* Fm-3m Co2FeAl(111) on Fd-3m MgSc2S4(110): ML-r²SCAN+rVV10 with HSE06 band edges (remark: this method failed a lab check) electron barrier 0.36 eV
* cubic YPd$_3$(110) contact on trigonal BaMg$_2$P$_2$(10$\bar{1}$1): ML-r²SCAN+rVV10 with HSE06 band edges (remark: this method failed a lab check) electron barrier 0.55 eV